SrCuScSe2S in Cmcm, point defect La_Sr; ML-r2SCAN with HSE06 band edges (remark: further charges may be stable); (+1/0) charge transition level above the VBM 1.59 eV
DyBPO5 in P4/ncc, point defect V_P; ML-r2SCAN with HSE06 band edges (remark: further charges may be stable; 4f levels left out); (+1/0) charge transition level above the VBM 1.61 eV
CsYS2 in R-3m, point defect V_S; ML-HSE06 hybrid DFT (remark: further charges may be stable); (+1/0) charge transition level above the VBM 2.92 eV
AgIn2PS2 in I-4m2, point defect In_Ag; ML-HSE06 hybrid DFT (remark: further charges may be stable); (+1/0) charge transition level above the VBM 1.15 eV